- TmGa6Rh [Cmcm], (110) surface: ML-r2SCAN meta-GGA DFT-r2SCAN adsorption energy of atomic sulfur -1.84 eV
- PtCo on amorphous SiO2: ML-r2SCAN meta-GGA (remark: a learned potential made the glass; this method failed a lab check) metal gate effective work function 4.80 eV
- TiMnAs2O8 [Cmmm]: ML-r²SCAN+U electron band mass 0.95 m_0
- Zn2PdMgSr [Imm2]: ML-r2SCAN meta-GGA modulus of elasticity in shear 19.9 GPa
- Ir [Fm-3m], isolated Ru solute atom: ML-r2SCAN meta-GGA E_sol relative to the pure solute element -0.16 eV
- Ti2MgN3 [P63/mcm]: ML-r2SCAN meta-GGA (remark: without LO-TO splitting) top zone-centre optical mode 693 cm^-1
- Mo3Be electrode on a-ZrO2: ML-r2SCAN meta-GGA (remark: a learned potential made the glass; this method failed a lab check) metal gate effective work function 4.02 eV
- Rh3Co2Fe11 [P21/m]: ML-r2SCAN meta-GGA ωp 4.87 eV